Within ML-HSE06 + spin-orbit coupling, the AlPSb (Sb content 18.75%)/InAsP (P content 81.25%) heterojunction, coherently strained to (110)-oriented GaAs (remark: this method failed a lab check) is found to have a hole barrier from the first layer into the second of -0.33 eV.
the In₀.₄₃₇₅Al₀.₅₆₂₅As₀.₉₃₇₅P₀.₀₆₂₅/In₀.₁₂₅Al₀.₈₇₅As₀.₉₃₇₅Sb₀.₀₆₂₅ heterojunction, coherently strained to (110)-oriented GaAs was studied in ML-HSE06 + spin-orbit coupling (remark: this method failed a lab check), where its hole barrier from the first layer into the second equals 0.11 eV.
the InAlSb (In content 25%)/aluminum antimonide heterojunction, coherently strained to (001)-oriented ZnTe was studied in ML-HSE06 + spin-orbit coupling (remark: this method failed a lab check), where its hole barrier from the first layer into the second equals 0.19 eV.
Within ML-HSE06 + spin-orbit coupling, the InGaP (In content 43.75%)/InAlP (In content 25%) heterojunction, coherently strained to (110)-oriented Ge (remark: this method failed a lab check) is found to have a hole barrier from the first layer into the second of 0.35 eV.
the In₀.₁₂₅Al₀.₆₈₇₅Ga₀.₁₈₇₅N/MgCdO (Mg content 37.5%) heterojunction, coherently strained to (0001)-oriented ZnO was studied in ML-HSE06 + spin-orbit coupling (remark: this method failed a lab check), where its hole barrier from the first layer into the second equals -0.18 eV.
Within ML-HSE06 + spin-orbit coupling, the Hg₀.₁₂₅Zn₀.₈₁₂₅Mg₀.₀₆₂₅Se/germanium heterojunction, coherently strained to (110)-oriented Ge (remark: this method failed a lab check) is found to have a hole barrier from the first layer into the second of -1.32 eV.
the Al₀.₆₂₅Ga₀.₃₇₅As₀.₀₆₂₅Sb₀.₉₃₇₅/InPSb (Sb content 31.25%) heterojunction, coherently strained to (001)-oriented InP was studied in ML-HSE06 + spin-orbit coupling (remark: this method failed a lab check), where its hole barrier from the first layer into the second equals 0.26 eV.
Within ML-HSE06 + spin-orbit coupling, the GaAsSb (Sb content 62.5%)/Hg₀.₁₈₇₅Mg₀.₈₁₂₅Se₀.₈₇₅Te₀.₁₂₅ heterojunction, coherently strained to (001)-oriented InP (remark: this method failed a lab check) is found to have a hole barrier from the first layer into the second of 1.53 eV.
Within ML-HSE06 + spin-orbit coupling, the InGaAs (In content 18.75%)/zinc selenide heterojunction, coherently strained to (001)-oriented In₀.₁₂₅Ga₀.₈₇₅As (remark: this method failed a lab check) is found to have a hole barrier from the first layer into the second of 0.90 eV.
Within ML-HSE06 + spin-orbit coupling, the ZnCdSe (Zn content 68.75%)/indium phosphide heterojunction, coherently strained to (001)-oriented Zn₀.₈₇₅Cd₀.₁₂₅Se (remark: this method failed a lab check) is found to have a hole barrier from the first layer into the second of -0.45 eV.
the gallium arsenide/ZnSeTe (Te content 6.25%) heterojunction, coherently strained to (110)-oriented GaAs was studied in ML-HSE06 + spin-orbit coupling (remark: this method failed a lab check), where its hole barrier from the first layer into the second equals 0.80 eV.
Within ML-HSE06 + spin-orbit coupling, the AlGaSb (Al content 87.5%)/AlGaSb (Al content 18.75%) heterojunction, coherently strained to (001)-oriented ZnTe (remark: this method failed a lab check) is found to have a hole barrier from the first layer into the second of -0.30 eV.